# Output of a DFT surrogate for possibly hypothetical materials

Ta5B6 in contact with InAs(110) was studied in ML-r2SCAN, where its interface energy equals 1.74 J/m².
Ca5Au3 in contact with ZnO(10-10) was studied in ML-r2SCAN, where its interface energy equals -2.47 J/m².
α-FeSi2 on AlN(000-1) was studied in ML-r2SCAN, where its interface energy equals 1.70 J/m².
Within ML-r2SCAN, LaGe on GaAs(001) is found to have an interface energy of -0.64 J/m².
YPd3 in contact with AlGaSb2(001) was studied in ML-r2SCAN, where its interface energy equals 0.08 J/m².
Within ML-r2SCAN, IrSn in contact with O-terminated diamond(001) is found to have an interface energy of -1.17 J/m².
Within ML-r2SCAN, Ni2Si in contact with AlSb(110) is found to have an interface energy of 1.09 J/m².
Ag3Sn in contact with ZnS(110) was studied in ML-r2SCAN, where its interface energy equals 0.75 J/m².
PtGe2 in contact with Si(001) was studied in ML-r2SCAN, where its interface energy equals 0.47 J/m².
Within ML-r2SCAN, Nb3Au2 in contact with GaSb(001) is found to have an interface energy of 0.65 J/m².
Within ML-r2SCAN, Hf2Au on β-Ga2O3(001) is found to have an interface energy of -3.55 J/m².
Within ML-r2SCAN, Sc5Si3 in contact with Si(111), with interfacial S is found to have an interface energy of -0.15 J/m².
Tm in contact with InAlP2(110) was studied in ML-r2SCAN, where its interface energy equals -3.02 J/m².
Er2Pt in contact with GaN(0001) was studied in ML-r2SCAN, where its interface energy equals -0.08 J/m².
PdSn4 in contact with Ge(001) was studied in ML-r2SCAN, where its interface energy equals 0.61 J/m².
Within ML-r2SCAN, ZrAg on ZnSe(001) is found to have an interface energy of -0.50 J/m².
Cr3Ga in contact with SiGe(001) was studied in ML-r2SCAN, where its interface energy equals 1.39 J/m².
Within ML-r2SCAN, YAg on Si(111), with segregated Te is found to have an interface energy of -0.52 J/m².
La3Se4 in contact with InAs(001) was studied in ML-r2SCAN, where its interface energy equals 0.45 J/m².
Within ML-r2SCAN, WGe2 in contact with AlGaN2(000-1) is found to have an interface energy of 2.13 J/m².
Within ML-r2SCAN, Mo3Ge in contact with SiGe(001) is found to have an interface energy of 1.32 J/m².
Within ML-r2SCAN, MnSi on BP(001) is found to have an interface energy of 2.27 J/m².
Ir2Si on Ge(001) was studied in ML-r2SCAN, where its interface energy equals 0.69 J/m².
Within ML-r2SCAN, LaS in contact with diamond(001) is found to have an interface energy of 4.26 J/m².